# Estimates from a network trained on simulations for known or invented materials

ML-r2SCAN+rVV10 run on Si9H13Br2NO2 (P21) finished: estimated band gap = 3.45 eV
ML-r2SCAN meta-GGA run on ZrTi3Mn8 (R3m) finished: formation energy = -0.12 eV/atom
ML-r2SCAN+rVV10 run on GeAs4Se7 (P-3m1, trigonal), (10-13) surface finished: surface energy = 0.33 J/m2
ML-HSE06 hybrid DFT run on BaSc2Ti3O10 (Amm2, orthorhombic) finished: static dielectric constant = 29.9
ML-HSE06 hybrid DFT run on TiGe4Te5 (Cm, monoclinic), (1 1 0) surface, from the bulk band edges finished: ionization potential = 4.65 eV
ML-r2SCAN+rVV10 with HSE06 band edges run on KHoS2 (0001)/ScAl3N4 (010) [wurtzite (11-20)] heterojunction (remark: 4f levels left out) finished: valence offset (film less substrate) = 2.99 eV
ML-HSE06 hybrid DFT run on HgIn2S4 thiospinel finished: estimated band gap = 1.41 eV
ML-r2SCAN meta-GGA run on CaY5Al2 (I4/mmm), (001) surface finished: work function = 3.00 eV
ML-r2SCAN+rVV10 run on HfCu2S4 bilayer (remark: this method failed a lab check) finished: work of separation = 0.353 J/m²
ML-HSE06+SOC run on GaAs1−xPx (x = 0.625)/In0.625Al0.125Ga0.25As interface (substrate: GaAs(001)) (remark: this method failed a lab check) finished: hole barrier from the first layer into the second = -0.32 eV
ML-r2SCAN+U run on AgCuFeCrO4 (P2/c) (remark: without LO-TO splitting) finished: highest zone-center phonon = 692 cm-1
ML-r2SCAN meta-GGA run on ZnGaF5 (Immm, orthorhombic), (0 0 1) surface finished: ionization potential = 9.52 eV
ML-r2SCAN meta-GGA run on Zr2O(VO4)2 (Cmce), neutral V vacancy, V-rich finished: formation energy = 12.29 eV
ML-r2SCAN+rVV10 run on In4SeTe3 (Pmn21, orthorhombic) finished: electron effective mass = 0.40 m_e
ML-RPBE run on CaLaY2Fe (P4/mmm), (001) surface finished: adsorption energy of S by RPBE = -3.43 eV
ML-GW (G0W0 from r2SCAN) run on Cs2Ca2PaF10 (Pc, monoclinic) finished: estimated band gap = 4.30 eV